A fitted model's guesses for possibly hypothetical materials (not calculations):

Task: estimate the ML-r2SCAN+rVV10 shifted to the HSE06 gap result for C₁₈H₁₀Br₂N₂O₂ (P1̄).
Answer: ideal solar cell efficiency for a 0.5 μm thick absorber with direct absorption only 13 %

Task: estimate the ML-r2SCAN+U shifted to the HSE06 gap result for Li₂Zn₃Cl₈ (C2/m).
Answer: index of refraction for c-polarized light (589 nm) 1.8